Estimates only: a machine-learned model predicted what each named method would give, and no value below is a calculation or measurement. Some random noise has been added.

For reference, the surrogate r2SCAN solute segregation energy (energy with the dopant at its preferred interface site less that with it in the semiconductor) for an extra Na atom between lattice sites at the plane of contact between ScIr and Si(111) (remark: an idealized interface) is about 0.1 eV.
The table lists the surrogate r2SCAN segregation energy for a single Bi atom replacing Si at the boundary between Si(111) and a film of Re (remark: an idealized interface) as -0.56 eV.
According to surrogate r2SCAN, the segregation energy for an interstitial Mn atom where Cu (fcc) meets Ge(110) (remark: an idealized interface) equals about -2.0 eV.
With surrogate r2SCAN, the interface segregation energy for an interstitial Pd atom at the buried interface of V3Ge-covered Si(110) (remark: an idealized interface) is about -2.1 eV.
The entry for the ErBi/Si(110) interface with interstitial Cu (remark: an idealized interface) records the surrogate r2SCAN interface segregation energy as -1.9 eV.
For the Ta_i defect at the buried interface of MoNi3 (relaxed from COD 1522820)-covered Si(110) (remark: an idealized interface), the segregation energy at the surrogate r2SCAN level of theory is -3.1 eV.
What does surrogate r2SCAN give for the bulk-to-interface transfer energy (dopant energy at the best interface site minus that in the semiconductor) of an extra Nb atom between lattice sites at the interface of Si(001) with an overlayer of PdGa5 (remark: an idealized interface)? about -1.8 eV.
For a system consisting of an interstitial vanadium atom at the interface of PtPb4 (relaxed from COD 1539051) on Ge(111) (remark: an idealized interface), the surrogate r2SCAN interface segregation energy is about -1.61 eV.
The bulk-to-interface transfer energy (dopant energy at the best interface site minus that in the semiconductor) for the Cu interstitial located at the Si(001)/V3Ir (relaxed from COD 1523683) boundary (remark: an idealized interface), according to surrogate r2SCAN, is -1.9 eV.
Q: What is the surrogate r2SCAN dopant segregation energy (best interface site relative to the semiconductor interior, negative if the interface is preferred) for an extra Nb atom between lattice sites at the interface between Ti3Pt5 and Si(110) (remark: an idealized interface)? A: -2.62 eV.
Checked the surrogate r2SCAN segregation energy per atom (most stable interface position minus a position inside the semiconductor) for the Ge-on-Si substitution at the interface of amorphous Y0.6B0.4O1.5 on Si(001) (remark: an idealized interface; a learned potential made the glass) and got 0.1 eV.
Modelling interstitial Hf at an interface site in the Al/Ge(001) stack (remark: an idealized interface) with surrogate r2SCAN, one finds that the interfacial segregation energy is -3.4 eV.
Method: surrogate r2SCAN; property: dopant segregation energy (positive if the dopant prefers the semiconductor interior to every interface site); structure: a substitutional Sn atom at the plane of contact between RhSn and Si(111) (remark: an idealized interface); value: -0.7 eV.
The dopant segregation energy that surrogate r2SCAN assigns to the TiSi/SiGe(001) interface with substitutional Zn on the Si site (remark: an idealized interface) is about -1.6 eV.
The surrogate r2SCAN result for the segregation energy of interstitial S located at the SiGe(110)/Ca5Ge3 boundary (remark: an idealized interface) is -3.6 eV.
